ML estimates for materials that may not exist (not first-principles results).

Formula	Symmetry	Theory	Remark	Result
PbI2 monolayer/TaC(100) interface	-	ML-r2SCAN+rVV10	-	unrelaxed work of separation W_sep 0.36 J/m^2
a-GeO2–MgO (69 mol% GeO2, 31 mol% MgO)	-	ML-r2SCAN with HSE06's shift	a learned potential made the glass; this method failed a lab check	estimated Tauc bandgap E_g 4.17 eV
cubic CaS(100) on hexagonal ZnS(10-10) [4H polytype]	-	ML-r2SCAN+rVV10 with HSE06 band edges	-	ΔE_v (film relative to the substrate) -0.08 eV
ZnCdSe (43.75% Zn)/HgZnSe (31.25% Hg), coherently strained to (001)-oriented Zn0.5Cd0.5Se	-	ML-HSE06 + SOC	this method failed a lab check	ΔE_v (first layer relative to the second layer) -0.22 eV
(1 1 3)-oriented Ga3Co4Fe surface	No. 123	ML-DFT-r2SCAN	-	surface energy γ 2.08 J/m^2
a-Hf0.7Al0.21Y0.09O0.74N0.74	-	ML-r2SCAN+rVV10	a learned potential made the glass	Young's modulus (Y) 159 GPa
BePdF6	R-3	ML-DFT-r2SCAN	-	static dielectric constant ε_0 5.18
(1 0 0)-oriented CuSrBS4 surface	No. 136	ML-DFT-r2SCAN	-	ionization potential 5.62 eV
amorphous Sm0.8N0.2O1.7 on GaN	-	ML-r2SCAN with hybrid band edges	a learned potential made the glass; this method failed a lab check; 4f levels left out	ΔE_c (insulator relative to the semiconductor) 1.41 eV
a-Se90Ge7As3	-	ML-r2SCAN+rVV10	a learned potential made the glass	mass per unit volume 4.20 g/cm^3
a-P71B29	-	ML-DFT-r2SCAN	a learned potential made the glass; the modulus is about 15% above a fully relaxed glass's	Young's modulus (Y) 80 GPa
Zr12Sr6Ba3N2Cl44	No. 36	ML-r2SCAN+rVV10	-	elastic shear modulus 14.2 GPa